Approximate values from a learned model:

amorphous C56Cr24P11H9 at 2.002 g/cm³; ML-r2SCAN+rVV10 (remark: a learned potential made the glass); elastic modulus (E) 149 GPa
KGa(PO4)F in Pna21; ML-DFT-r2SCAN; shear modulus μ 31.5 GPa
melt-quenched amorphous W-Mo (28 at.% Mo, balance W); ML-DFT-r2SCAN (remark: a learned potential made the glass); formation energy E_f 0.40 eV per atom
Cu(111) on Cu2O(111) (cuprite structure); ML-r2SCAN+rVV10 (remark: this method failed a lab check); work of separation (WoS) 2.06 J/m²
FeGe/InP(100) Schottky contact; ML-DFT-r2SCAN; energy per unit interface area 1.34 J/m²
Ir(001) bonded to VB(111); ML-r2SCAN+rVV10 (remark: this method failed a lab check); work of separation (WoS) 5.75 J/m²
Mo5Si3(100) (I4/mcm) on top of NbAs2(001) (C2/m), lattice match 2; ML-r2SCAN+rVV10 (remark: this method failed a lab check); work of interfacial separation 3.72 J/m²
Ti4Se4C3 in P-3m1; ML-DFT-r2SCAN; shear modulus μ 31.0 GPa
amorphous S76B16Na8 oxide; ML-r2SCAN+rVV10 (remark: a learned potential made the glass); density 2.78 g cm⁻³
Ga3Al2Zn4 in P-3m1; ML-r2SCAN, quasi-harmonic to first order; mean linear thermal expansion coefficient at 300 K from r2SCAN 24.0 ppm/°C
amorphous Mg0.6Si0.4O1.2N0.13 on 4H-SiC; ML-r2SCAN with hybrid band edges (remark: a learned potential made the glass; this method failed a lab check); ΔE_c (Mg0.6Si0.4O1.2N0.13 relative to 4H-SiC) 1.28 eV
Mg2CuAl in P4mm; ML-DFT-r2SCAN; plasma energy 7.09 eV
Th2SnC2 in C2/c, neutral Th vacancy, thorium chemical potential at its upper limit; ML-DFT-r2SCAN; E_form 4.59 eV
Ba5SiO4Br6 in C2/c; ML-r2SCANh (remark: without LO-TO splitting); highest-frequency Γ mode without LO–TO splitting 932 cm-1
LaZnP in Pnma, (2 1 0) slab; ML-DFT-r2SCAN; specific surface energy 0.82 J/m²
MgAl2Te4 in I-4, at 300 K; ML-DFT-r2SCAN; lattice contribution to thermal conductivity in the isotopically pure limit 5.1 W/(m K)
lanthanum iron oxide in Pm-3m; ML-r2SCAN0; static ε_r 66
Hg0.4375Cd0.5625S/CdS0.0625Se0.9375 on GaSb(001); ML-HSE06+SOC (remark: this method failed a lab check); ΔE_c (CdS0.0625Se0.9375 relative to Hg0.4375Cd0.5625S) 0.41 eV
Tl2ReTcS4 in Amm2, temperature: 300; ML-DFT-r2SCAN; isotopically pure average lattice thermal conductivity at 300 K (r2SCAN, BTE) 0.87 W/(m K)
glassy titanium calcium niobium oxide (Ca/(Ti+Ca+Nb) = 0.39, Nb/(Ti+Ca+Nb) = 0.09); ML-r2SCAN+rVV10 (remark: a learned potential made the glass); elastic modulus (E) 94 GPa
glassy Te-Cd-Se (37 at.% Cd and 23 at.% Se, balance Te); ML-r2SCAN+D3 (remark: a learned potential made the glass); energy of formation -0.49 eV per atom
Y(H2AsO4)2·2H2O in P21/c; ML-DFT-HSE06; estimated band-gap energy 6.12 eV
ScF3 in R-3c; ML-r2SCAN+U (remark: without LO-TO splitting); highest-frequency Γ mode without LO–TO splitting 618 cm-1
TiSn2O6 in P-31m; ML-DFT-r2SCAN; isotopically pure average lattice thermal conductivity at 300 K (r2SCAN, BTE) 13.2 W/(m K)
HoPtAs in R3c; ML-DFT-r2SCAN; plasma energy 1.92 eV
glassy lanthanum bismuth tin oxide (Bi/(La+Bi+Sn) = 0.33, Sn/(La+Bi+Sn) = 0.12); ML-DFT-r2SCAN (remark: a learned potential made the glass); static relative permittivity ε_r 22.4
RbSrCl3 in I222; ML-DFT-r2SCAN; r2SCAN electronic dielectric constant 2.39
Ca4SN4 in P-1; ML-r2SCAN, quasi-harmonic to first order; mean linear thermal expansion coefficient at 300 K from r2SCAN 12.6 ppm/°C
SrYRh4 in F-43m; ML-DFT-r2SCAN; shear modulus μ 53 GPa
Cs2Pd3Se4 in Fmmm; ML-r2SCAN+rVV10 (remark: without LO-TO splitting); highest-frequency Γ mode without LO–TO splitting 250 cm-1
AgCd2GaSe4 in Pm; ML-r2SCAN+rVV10; bulk modulus B_0 49.3 GPa
Sr3As4(110) (Fdd2)/CaCd2Sb2(0001) (P-3m1) junction; ML-r2SCAN+rVV10 with HSE06 band edges; ΔE_v (Sr3As4 relative to CaCd2Sb2) -0.74 eV